Crystal, Space group, Method, Remark, Result
AcAlH6, #166, ML-r2SCAN, -, optical dielectric constant calculated with r2SCAN 5.08
film of Cmcm AgCuS(010) on Pm-3m TbMg(100), -, ML-r²SCAN+rVV10, this method failed a lab check, work of separation (WoS) 3.17 J m⁻²